Approximate values: calculated results with some random noise added.

The table lists the approximate r²SCAN ΔG$_{seg}$ at grain boundaries for bismuth in rhodium at 450 K as about -0.8 eV.
The energy barrier for migration along [0 0 1] for interstitial La diffusion in β-Si$_3$N$_4$ (P6$_3$/m, triply positive), according to approximate HSE06, is about 0.03 eV.
The three-dimensional migration energy obtained with approximate r²SCAN for W migration by the interstitial mechanism in ZnTe (F-43m, zinc-blende, charge 0, unpaired electrons: 4) (remark: The search reached its limit of time before it had tried every likely hop, so a lower path is likelier than usual) is 0.54 eV.
Approximate r²SCAN puts the three-dimensional diffusion barrier (upper limit) for interstitial Pt diffusion in β-Ga$_2$O$_3$ (C2/m, net charge 0) at 2.71 eV.
With approximate r2SCAN (VASP, relaxed), the energy change on segregation from the bulk for S for Si in plane 5 (site 1, with 1 Ge and 3 Si as neighbours) at a contact of amorphous Ti0.62(Si,Ge)0.38 on Si0.5Ge0.5, sample 3 is about -1.08 eV.
Note on the In$_{0.25}$Al$_{0.75}$N/In$_{0.25}$Al$_{0.625}$Ga$_{0.125}$N interface, strained to GaN (0001) (remark: this method failed a lab check: barrier for holes): valence band discontinuity ΔE$_v$ (positive if higher in In$_{0.25}$Al$_{0.75}$N) with approximate HSE06 + SOC is 0.1 eV.
Going by approximate HSE06, the binding energy of the complex (neutral pair from neutral constituents, energy released on pairing) for Al on Zr's site next to Ta on Zr's site in monoclinic ZrO2 (P21/c) should be 3.6 eV.
In the case of a pair made of a Sb atom occupying a Si lattice site and a C atom occupying a Si lattice site in zincblende SiGe (F$\bar{4}$3m, modeled as an ordered alloy) (remark: C_Si–Sb_Si(+1) can rearrange into a lower defect; C_Si(0) can rearrange into a lower defect), the binding energy of the complex (neutral pair from neutral constituents, energy released on pairing) from approximate HSE06 is 0.3 eV.
Entry for substitutional As on Si site 1 (1 Ge and 3 Si neighbors) in layer 5 of the a-Ti$_{0.33}$(Si,Ge)0.67/Si$_{0.5}$Ge$_{0.5}$ interface (sample 4): approximate r2SCAN (Ansatz, unrelaxed) energy change on segregation from the bulk = 0.07 eV.
Approximate r²SCAN puts the dopant–vacancy binding energy (positive for a bound pair) for Pd migration by the vacancy mechanism in W (Im-3m, bcc, on W's site, paired with a vacancy of W) at about 0.71 eV.
Property: conduction band discontinuity ΔE$_c$ (positive if higher in AlAs$_{0.9375}$P$_{0.0625}$); system: In0.9375Ga0.0625P/AlAs0.9375P0.0625 on GaAs0.6875Sb0.3125(001); approximate HSE06 + SOC value: about 0.45 eV.
The conduction band discontinuity ΔE$_c$ (positive if higher in Hf$_{0.6}$Ta$_{0.4}$O$_{1.6}$N$_{0.4}$) that approximate r2SCAN with hybrid band edges assigns to a 4H-SiC channel with a Hf$_{0.6}$Ta$_{0.4}$O$_{1.6}$N$_{0.4}$ dielectric (remark: a learned potential made the glass; this method failed a lab check: barrier for electrons) is -0.1 eV.
The approximate HSE06 number for the (-/0) charge transition level above the VBM of a pair made of a C atom occupying a N lattice site and B on the N site in h-BN (P6$_3$/mmc) is about 3.24 eV.
This section concerns RhIn on top of Ga$_2$AsP (001) (remark: this method failed its lab check), whose φ$_{Bn}$ in approximate r2SCAN with HSE06 band edges is 1.21 eV.
Approximate r2SCAN+rVV10 predicts the separation work for PtSb (10$\bar{1}$0)/AlN (11$\bar{2}$0) (remark: this method failed a lab check: work of separation) to be 1.1 J m⁻².
Our approximate r2SCAN (VASP, relaxed) estimate of the energy change on segregation from the bulk for S for Ge in plane 2 (site 3, with 1 Ti, 3 Ge and 1 Si as neighbours) at a contact of amorphous Ti0.50(Si,Ge)0.50 on Si0.5Ge0.5, wide sample 5 is -1.5 eV.
